A fitted model's guesses for possibly hypothetical materials (not first-principles results).

When Er3FeGe3Ru3 (space group P1, No. 1) is calculated with ML-r²SCAN, the plasma frequency ω_p is 1.7 eV.
When the Ga/c-BN (001) interface is calculated with ML-r²SCAN, the interfacial energy per unit area (γ_int) is 4.3 J/m^2.
When AlCr2InO6 (space group P21) is calculated with ML-r²SCAN+U and HSE06, the ε_s is 13.
We ran ML-r²SCAN on Ti3NiPt2 (space group Cmmm, No. 65) and found that its formation energy per atom is -0.8 eV/atom.
We ran ML-r²SCAN on Ge0.8Mg0.15Ga0.05Ox glass (remark: a learned potential made the glass) and found that its static relative permittivity is 7.4.
When a neutral vacant S site in BaYNiS3 (space group Cmcm, No. 63) (S-rich regime) is calculated with ML-r²SCAN, the formation enthalpy is 3.7 eV.
We ran ML-r²SCAN on AuRhO2 (space group R-3m, No. 166) and found that its shear modulus is 51 GPa.
We ran ML-HSE06 + SOC on the GaAs/AlAsP (P fraction 0.5) heterojunction on AlP(110) (remark: this method failed a lab check) and found that its valence band offset of the first layer with respect to the second layer is 1.0 eV.